Surrogate-model predictions for known or invented materials.

## Ba2SiS4 (P21/c)
ML-r²SCAN results
estimated energy band gap: 3.48 eV